According to ML-r²SCAN, monoclinic Pb$_{2}$Co$_{4}$S$_{9}$F$_{2}$ (No. 12) has a total infrared intensity of 3187 km/mol.
At the ML-r2SCAN+rVV10 and r2SCAN level, orthorhombic Ca$_{2}$ZnHfS$_{5}$ (No. 36) shows a total infrared intensity of 4481 km/mol.
According to ML-r²SCAN, monoclinic AgGa(SeO$_{4}$)$_{2}$ (No. 12) has a total infrared intensity of 6182 km/mol.
According to ML-r²SCAN, rhombohedral SrAg$_{6}$F$_{8}$ (No. 148) has a total infrared intensity of 2514 km/mol.
According to ML-PBEsol+U, monoclinic CuRuWO$_{6}$ (No. 15) has a total infrared intensity of 10810 km/mol.
According to ML-r2SCAN+rVV10 and r2SCAN, tetragonal Ba$_{5}$Hf$_{4}$Se$_{13}$ (No. 139) has a total infrared intensity of 12286 km/mol.
According to ML-r²SCAN, FrK3V4Zn8Se16 (P-1) has a total infrared intensity of 3292 km/mol.
According to ML-r²SCAN, monoclinic ScO$_{2}$ (No. 12) has a total infrared intensity of 2946 km/mol.
At the ML-r2SCAN and HSE06 level, tetragonal Sr$_{3}$GdRhS$_{6}$ (No. 119) shows a total infrared intensity of 4054 km/mol.
At the ML-r2SCAN+rVV10 and r2SCAN level, monoclinic SrTa$_{2}$S$_{6}$ (No. 4) shows a total infrared intensity of 4338 km/mol.
According to ML-r²SCAN, orthorhombic Na$_{3}$KO$_{2}$ (No. 72) has a total infrared intensity of 1666 km/mol.
According to ML-r²SCAN, cubic BiIrSe (No. 198) has a total infrared intensity of 492 km/mol.
At the ML-r²SCAN level, tetragonal PbGd$_{2}$F$_{8}$ (No. 137) shows a total infrared intensity of 3513 km/mol.
At the ML-r²SCAN level, rhombohedral Mg$_{3}$V$_{2}$O$_{8}$ (No. 166) shows a total infrared intensity of 9474 km/mol.
According to ML-r²SCAN, ZrCuPSe5 (Pc) has a total infrared intensity of 1491 km/mol.
At the ML-r²SCAN level, NaGaCr2O8 (C2/m) shows a total infrared intensity of 8107 km/mol.